Surrogate-model predictions

Crystal, Symmetry, System, Theory, Remark, Result
baddeleyite-type HfO2, -, W-W pair (W_Hf–W_Hf), estimated hybrid DFT (HSE06), shallow levels aren't counted, E(0/1-) - E_VBM 4.79 eV
alpha-quartz SiO2, P3221, Cu on Si's site next to Hf on Si's site, ML-estimated hybrid DFT (HSE06), shallow levels aren't counted, E(2-/3-) - E_VBM 5.04 eV
wurtzite AlN, P63mc, B on Al's site next to P on Al's site, surrogate hybrid DFT (HSE06), shallow levels aren't counted, E(2+/0) - E_VBM 3.73 eV
GaN, -, La-Be pair (La_Ga–Be_Ga), estimated hybrid DFT (HSE06), shallow levels aren't counted, E(0/1-) - E_VBM 0.91 eV
Si, -, F-Sc pair (F_i–Sc_Si), estimated hybrid DFT (HSE06), shallow levels aren't counted, E(2+/1+) - E_VBM 0.05 eV
C, Fd-3m, B on C's site next to a vacancy of C, ML-estimated hybrid DFT (HSE06), shallow levels aren't counted, E(2-/3-) - E_VBM 4.78 eV
ZnSe, -, Ta-O pair (Ta_Zn–O_Se), surrogate hybrid DFT (HSE06), shallow levels aren't counted, E(1+/0) - E_VBM 2.17 eV
GaP, -, Sr-C pair (Sr_Ga–C_Ga), surrogate hybrid DFT (HSE06), shallow levels aren't counted, E(1+/0) - E_VBM 0.16 eV
2H-WS2, -, Ge-Al pair (Ge_W–Al_W), surrogate hybrid DFT (HSE06), shallow levels aren't counted, E(2-/3-) - E_VBM 0.92 eV
hexagonal La2O3, -, Be-Ga pair (Be_i–Ga_O), estimated hybrid DFT (HSE06), shallow levels aren't counted, E(1-/2-) - E_VBM 4.5 eV
ordered Hf0.5Zr0.5O2, Pc, "C-F pair (C_i–F_O), modeled as an ordered alloy", ML-predicted hybrid DFT (HSE06), shallow levels aren't counted, E(5+/3+) - E_VBM 2.84 eV
rutile GeO2, P42/mnm, Mg-Ca pair (Mg_Ge–Ca_Ge), estimated hybrid DFT (HSE06), shallow levels aren't counted, E(0/1-) - E_VBM 1.29 eV
bixbyite In2O3, -, Ni-C pair (Ni_In–C_O), ML-estimated hybrid DFT (HSE06), shallow levels aren't counted, E(3+/1+) - E_VBM 2.57 eV
zinc blende SiC, -, O-Cl pair (O_C–Cl_C), ML-predicted hybrid DFT (HSE06), shallow levels aren't counted, E(2+/1+) - E_VBM 1.75 eV
cubic Y2O3, Ia-3, K-Cu pair (K_i–Cu_Y), ML-predicted hybrid DFT (HSE06), shallow levels aren't counted, E(1+/0) - E_VBM 1.17 eV
h-BN, P63/mmc, Y-Hf pair (Y_B–Hf_B), ML-hybrid DFT (HSE06), shallow levels aren't counted, E(1+/0) - E_VBM 3.84 eV
ZrSiO4, I41/amd, Hf on Zr's site next to interstitial H, estimated hybrid DFT (HSE06), shallow levels aren't counted, E(1+/1-) - E_VBM 4.61 eV
α-Al2O3, R-3c, Ge on Al's site next to Sc on Al's site, ML-predicted hybrid DFT (HSE06), shallow levels aren't counted, E(1-/3-) - E_VBM 7.48 eV
monoclinic ZrO2, -, P-Ga pair (P_O–Ga_Zr), estimated hybrid DFT (HSE06), shallow levels aren't counted, E(4+/2+) - E_VBM 2.4 eV
HfSiO4, I41/amd, Fe on Hf's site next to a vacancy of Si, ML-hybrid DFT (HSE06), shallow levels aren't counted, E(4-/5-) - E_VBM 3.68 eV
GaAs, -, Cr-vacancy pair (Cr_i–V_Ga), ML-hybrid DFT (HSE06), shallow levels aren't counted, E(0/1-) - E_VBM 0.19 eV
rutile SnO2, P42/mnm, "F on O's site next to interstitial vanadium (V, which isn't a vacancy)", ML-predicted hybrid DFT (HSE06), shallow levels aren't counted, E(1+/0) - E_VBM 2.82 eV
2H-WSe2, -, H-C pair (H_i–C_W), estimated hybrid DFT (HSE06), shallow levels aren't counted, E(0/1-) - E_VBM 0.18 eV
cubic Sc2O3, Ia-3, Si-Hf pair (Si_Sc–Hf_Sc), ML-estimated hybrid DFT (HSE06), shallow levels aren't counted, E(0/2-) - E_VBM 5.35 eV